However they are worded, all statements below give machine-learned estimates of the named method's results, not calculations or measurements. Some random noise has been added.

The table lists the ML-r2SCAN+rVV10 work of separation after relaxation for Rh(111) on ZrSiO$_{4}$(100) (zircon type) with 5.1e14 S atoms per square centimetre where the two meet (remark: this method failed a lab check: a work of adhesion's change between two substrates) as 0.6 J m⁻².
The ML-r²SCAN prediction for the bulk-to-interface segregation energy of a substitutional Bi atom at the interface of Li on Ge(100) (remark: an idealized interface) is -1.87 eV.
With ML-HSE06, the binding energy (positive if they attract) (between neutral defects) for a nearest-neighbor Mn(i)–Co(La) pair in hexagonal lanthana (P-3m1, #164) is 2.7 eV.
This section concerns S-terminated Ti$_{2}$SC(0001) (211 MAX type) coated with Nb(110), with B impurities at 4.5e14 cm⁻² at the boundary (remark: this method has passed no lab check, and failed one on pairs that react), whose relaxed adhesion energy (work per area to split the interface, minimized over which surface keeps the impurity) in ML-r2SCAN+rVV10 is about 2.64 J m⁻².
ML-HSE06 puts the binding energy (energy released when two neutral defects form a neutral pair) for a single Sn atom replacing W adjacent to an added Na atom on top of the layer in ML WS$_{2}$ at 2.34 eV.
The ML-HSE06 number for the E$_{b}$ (neutral defects, energy cost of separating the pair) of Cu on Ge's site next to interstitial Ta in diamond-cubic Ge (Fd-3m) is 2.73 eV.
For F on O's site next to Sb on O's site in hexagonal La2O3 (P-3m1), the ML-HSE06 binding energy (positive if they attract) (between neutral defects) is about 3.2 eV.
System: the Feᵢ–Mg(La) complex in hexagonal La₂O₃; functional: ML-HSE06; pair binding energy (neutral pair from neutral constituents, positive means attraction): 4.81 eV.
Question: For Cd(0001) on B-terminated HfB$_{2}$(0001) (aluminium diboride type) with Mn at 13.7 atoms per nm² trapped beneath the film (remark: not checked against measurements), what is the relaxed interfacial work of separation in ML-r²SCAN? Answer: 2.3 J m⁻².
The impurity-modified work of separation that ML-r²SCAN assigns to the Ca(111)/N-terminated Ta$_{2}$N(11$\bar{2}$1) (ε-Fe2N type) junction incorporating 9.8e14 F atoms per square centimetre (remark: not checked against measurements) is 1.5 J m⁻².
What does ML-HSE06 give for the binding energy for neutral defects (energy released on pairing) of Re_{Si}–La_{Si} in diamond cubic Si (Fd3̄m, No. 227)? about 2.3 eV.
ML-r²SCAN | the CuZn(110)/CoSi(110) (FeSi type) interface after the addition of F at an areal density of 8.3 nm^-2 (remark: not checked against measurements) | separation energy per unit area (after relaxation, impurity kept on the side that minimizes the energy) | about 0.26 J m⁻²
For reference, the ML-r2SCAN+rVV10 work of separation (relaxed separated slabs minus the joined interface, per unit area, with the impurity on its preferred side) for MoO$_{2}$(100) (tugarinovite type) covered first with an amount of Al equivalent to 0.80 ML and then with Pd(001) (remark: this method has passed no lab check, and failed one on pairs that react) is 2.3 J m⁻².
The value we adopt for the ML-r2SCAN+rVV10 work of separation after relaxation of an interface holding 10.7 atoms of N per square nanometre between Al$_{3}$Sc(111) and TiSi$_{2}$(111) (C49 structure) (remark: this method has passed no lab check, and failed one on pairs that react) is about 1.4 J m⁻².
For a system consisting of Br on O's site next to La on Sc's site in cubic Sc2O3 (Ia-3), the ML-HSE06 binding energy (positive if they attract) (between neutral defects) is about 1.0 eV.
For Co on Al's site next to interstitial Ru in α-Al2O3 (R-3c), the association energy (energy cost of separating the pair) for neutral defects at the ML-HSE06 level of theory is about 1.6 eV.
For the N_i defect held at the In2V cluster in diamond cubic Si (Fd-3m, no. 227), we find the ML-HSE06 interstitial detachment energy (cost of moving the added interstitial far from the cluster, all species neutral) to be about 3.85 eV.
